Si0.84375Ge0.15625/AlAs0.9375P0.0625 on Ge(110)
functional: ML-HSE06 with spin–orbit coupling
remark: this method failed a lab check
VBO (Si₀.₈₄₃₇₅Ge₀.₁₅₆₂₅ − AlAs₀.₉₃₇₅P₀.₀₆₂₅): 0.64 eV

Ba₂Bi₂O₇ [No. 74], La-for-Ba substitution
functional: ML-DD-RSH-CAM
remark: further charges may be stable
E(0/-1) - E_VBM: 2.67 eV

B₂O₃–La₂O₃–SiO₂–TiO₂ glass (60.2 mol% B₂O₃, 16.8 mol% La₂O₃, 12.4 mol% SiO₂, 10.6 mol% TiO₂)
functional: ML-r2SCAN+rVV10
remark: a learned potential made the glass
mass density ρm: 3.35 g/cm³

Cr₃₂In₃W₄Au₉ [No. 115]
functional: ML-r2SCAN
unscreened plasma frequency: 1.87 eV

Bi₂Te₂Se [No. 62]
functional: ML-r2SCAN+rVV10
formation enthalpy: -0.26 eV/atom

Zr₂Ni (110) [I4/mcm]/PbI₂ (0001) [P6₃mc] [4H polytype]
functional: ML-r2SCAN+rVV10 with HSE06 band edges
remark: this method failed a lab check
Ec − EF at the interface: 0.25 eV

CaBi₂ contact on AlP (110)
functional: ML-r2SCAN with HSE06 band edges
remark: this method failed a lab check
Ec − EF at the interface: 0.79 eV

VWP₄ [No. 8]
functional: ML-r2SCAN
compression modulus: 176 GPa

SiO₂–HfO₂–Ta₂O₅ glass (91.4 mol% SiO₂, 7.1 mol% HfO₂, 1.5 mol% Ta₂O₅)
functional: ML-r2SCAN+rVV10
remark: a learned potential made the glass
elastic modulus: 68 GPa

SrSc₂TiS₆ [No. 12], 300 K
functional: ML-r2SCAN
lattice thermal conductivity κ_pure of isotopically pure material: 2.57 W/m-K

Tl₂Pb₂Se₃ [No. 12]
functional: ML-r2SCAN
optical dielectric constant: 13.5

Sr4GeAs4 [P-43n], Sb on Ge's site
functional: ML-HSE06
remark: further charges may be stable
E(+1/0) - E_VBM: 1.10 eV

amorphous As33Ga9Ge20Se38
functional: ML-r2SCAN+D3
remark: a learned potential made the glass
predicted E_gap (excl. tail states): 1.47 eV

junction between In₀.₁₂₅Ga₀.₈₇₅As and AlAs₀.₂₅P₀.₇₅ on In₀.₄₃₇₅Al₀.₅₆₂₅P(001)
functional: ML-HSE06 with spin–orbit coupling
remark: this method failed a lab check
VBO (In₀.₁₂₅Ga₀.₈₇₅As − AlAs₀.₂₅P₀.₇₅): 0.89 eV

Ru₂GeB₂ [No. 65]
functional: ML-r2SCAN
predicted band gap: 0.00 eV

C9H5N [P-1]
functional: ML-r2SCAN+rVV10
mh*: 4.8 m_e

Mg₂V₂FeGe₈Ru₄O₃₀ [No. 5]
functional: ML-r2SCAN+U
mh*: 12.5 m_e

Nb₃S₄ (10-10) [P6₃/m]/AgSbF₆ (100) [Ia-3]
functional: ML-r2SCAN+rVV10 with HSE06 band edges
remark: this method failed a lab check
Ec − EF at the interface: 0.28 eV

MoRh3 on AlSb(110)
functional: ML-r2SCAN
interface energy E_int: 0.06 J m⁻²

junction between β-Al₀.₅In₀.₂₅Ga₁.₂₅O₃ and β-Al₁.₂₅Ga₀.₇₅O₃ on β-Al₀.₅In₀.₅GaO₃(001)
functional: an ML model of a dielectric-dependent hybrid with spin–orbit coupling
remark: this method failed a lab check
CBO (β-Al₁.₂₅Ga₀.₇₅O₃ − β-Al₀.₅In₀.₂₅Ga₁.₂₅O₃): 0.79 eV

amorphous SiO2/HfO2 with an oxide layer of 75% Be and 25% Mg
functional: ML-r2SCAN
remark: a learned potential made the glass; this method failed a lab check; the HfO2 is largely crystalline
ΔVt: -0.029 V

PbZr0.75Ti0.25O3/KTa0.5Nb0.5O3 on Ba0.5Pb0.5TiO3(001)
functional: an ML model of a dielectric-dependent hybrid with spin–orbit coupling
remark: this method failed a lab check
CBO (KTa₀.₅Nb₀.₅O₃ − PbZr₀.₇₅Ti₀.₂₅O₃): -0.83 eV

BaAcInO₄ [No. 29]
functional: ML-r2SCAN
electron effective mass m*: 0.41 m_e

Ag3VS4 [Pnma], (010) surface
functional: ML-r2SCAN+rVV10
ionisation energy: 5.87 eV